Estimated by a model fitted to DFT

A nearest-neighbor pair of scandium at a lanthanum site and nitrogen at an oxygen site in hexagonal La2O3 was studied in ML-estimated HSE06 (remark: shallow levels aren't counted), where its +4/+3 charge-state transition energy above the VBM equals 1.75 eV.
Al on W's site next to F on S's site in tungstenite (WS2) (P63/mmc) was studied in ML-HSE06 (remark: shallow levels aren't counted), where its transition level above valence band (0/-1) equals 0.02 eV.
Within estimated HSE06, the C-on-Ga substitution paired with Ca at a site normally held by Ga at nearest-neighbour distance in wurtzite GaN (remark: shallow levels aren't counted) is found to have a +1/0 charge-state transition energy above the VBM of 0.83 eV.
Substitutional Be on the Mo site immediately neighbouring one Y atom in place of a host Mo atom in bulk 2H-MoS2 was studied in ML-HSE06 (remark: shallow levels aren't counted), where its ε(-1/-2) above the valence band maximum equals 0.65 eV.
A defect pair of the F interstitial and the vanadium interstitial in 4H-SiC was studied in ML-predicted HSE06 (remark: shallow levels aren't counted), where its transition level above valence band (+2/+1) equals 1.02 eV.
Ga on the Hf sublattice next to the Zn_Hf substitutional defect in HfZrO4 (Pc) (an ordered alloy) was studied in ML-predicted HSE06 (remark: shallow levels aren't counted), where its (+2/+1) level measured from the valence band maximum equals 0.36 eV.
Within estimated HSE06, strontium at an aluminum site beside germanium at an aluminum site in wurtzite AlN (P63mc) (remark: shallow levels aren't counted) is found to have a thermodynamic +2/+1 level above the valence band of 0.31 eV.
Within estimated HSE06, a complex of In in place of one Zr atom and substitutional Mg on the Zr sublattice in monoclinic ZrO2 (remark: shallow levels aren't counted) is found to have a 0/-1 level, VBM-referenced of 1.01 eV.
Within surrogate HSE06, a nearest-neighbor pair of the silicon vacancy and indium substituting for silicon in β-Si3N4 (remark: shallow levels aren't counted) is found to have a -3/-4 level relative to the VBM of 3.58 eV.
The 1NN complex of the C-on-O substitution with Si at a site normally held by O in θ-Al2O3 (C2/m) was studied in surrogate HSE06 (remark: shallow levels aren't counted), where its +2/+1 level relative to the VBM equals 3.03 eV.
The nearest-neighbour configuration of a single Al atom replacing Hf and one Lu atom in place of a host Hf atom in monoclinic HfO2 was studied in ML-predicted HSE06 (remark: shallow levels aren't counted), where its 0/-2 ionization level above the VBM equals 1.43 eV.
Within surrogate HSE06, the Sc_Ti-Zn_Ti complex in rutile TiO2 (P42/mnm) (remark: shallow levels aren't counted) is found to have a transition level above valence band (+1/0) of 0.33 eV.
Within ML-predicted HSE06, bromine on the carbon site beside beryllium replacing a carbon atom in cubic diamond (C) (remark: shallow levels aren't counted) is found to have a location of ε(0/-1) above the valence band edge of 3.19 eV.
Cu at an interstitial site paired with an extra Cr atom between lattice sites at nearest-neighbour distance in B4 ZnO was studied in ML-estimated HSE06 (remark: shallow levels aren't counted), where its transition level above valence band (+3/+2) equals 0.94 eV.
Within ML-predicted HSE06, the nearest-neighbour pair of Se on the O sublattice and Ni substituting for Ga in β-Ga2O3 (remark: shallow levels aren't counted) is found to have a transition level above valence band (+3/+1) of 1.21 eV.
The Cd_Ga-Mg_In complex in InGaZnO4 (P2/m) (an ordered alloy) was studied in surrogate HSE06 (remark: shallow levels aren't counted), where its E(+1/0) − E_VBM equals 0.19 eV.
Zr on Ca's site next to interstitial Be in fluorite CaF2 was studied in estimated HSE06 (remark: shallow levels aren't counted), where its ε(+4/+2) − E_V equals 5.31 eV.
Within ML-estimated HSE06, the Ti_B-Cu_i complex in cubic BN (remark: shallow levels aren't counted) is found to have a E(+1/0) − E_VBM of 3.89 eV.
A nearest-neighbor pair of Ga on the Hf site and substitutional Fe on the Si sublattice in hafnon, HfSiO4 was studied in ML-HSE06 (remark: shallow levels aren't counted), where its -3/-5 charge-state transition energy above the VBM equals 7.21 eV.
Within ML-HSE06, one Ba atom in place of a host Cd atom and the Ag_Cd substitutional defect on neighbouring sites in zinc-blende CdTe (F-43m) (remark: shallow levels aren't counted) is found to have a 0/-1 charge-state transition energy above the VBM of 0.2 eV.
The Hf_In substitutional defect adjacent to a single Te atom replacing O in bixbyite In2O3 (Ia-3) was studied in ML-predicted HSE06 (remark: shallow levels aren't counted), where its +3/+1 thermodynamic level (from VBM) equals 1.01 eV.
Mg on Ge's site next to Zn on Ge's site in α-quartz GeO2 (P3121) was studied in surrogate HSE06 (remark: shallow levels aren't counted), where its transition level above valence band (-3/-4) equals 4.62 eV.
Hf at a site normally held by Sn directly beside Li substituting for Sn in rutile SnO2 (P42/mnm) was studied in estimated HSE06 (remark: shallow levels aren't counted), where its ε(-1/-2) − E_V equals 1.47 eV.
Within ML-estimated HSE06, Ba on Al's site next to Mo on Al's site in rhombohedral LaAlO3 (R-3c) (remark: shallow levels aren't counted) is found to have a E(0/-1) − E_VBM of 4.16 eV.
Within ML-HSE06, a single Sb atom replacing Ge next to C occupying one Ge site in germanium (remark: shallow levels aren't counted) is found to have a transition level above valence band (0/-1) of 0.67 eV.
Within surrogate HSE06, a vacancy on the Sc site next to a Ni atom at an interstitial site in bixbyite Sc2O3 (remark: shallow levels aren't counted) is found to have a (0/-1) level measured from the valence band maximum of 1.87 eV.
The 1NN complex of the Li interstitial with S at a site normally held by As in zinc-blende GaAs (F-43m) was studied in ML-HSE06 (remark: shallow levels aren't counted), where its +2/0 charge-state transition energy above the VBM equals 1.14 eV.
N occupying one O site as a nearest neighbour of Sr occupying one Zr site in zircon, ZrSiO4 was studied in estimated HSE06 (remark: shallow levels aren't counted), where its transition level above valence band (-1/-2) equals 2.57 eV.
C at an O site paired with a Se atom occupying an O site in wurtzite BeO was studied in estimated HSE06 (remark: shallow levels aren't counted), where its location of ε(0/-1) above the valence band edge equals 4.71 eV.
Within surrogate HSE06, In at a site normally held by Mg next to B at a site normally held by Mg in rock-salt MgO (remark: shallow levels aren't counted) is found to have a E(+2/0) − E_VBM of 5.15 eV.
Within surrogate HSE06, As on O's site next to As on O's site in α-quartz SiO2 (remark: shallow levels aren't counted) is found to have a transition level above valence band (+3/+2) of 0.09 eV.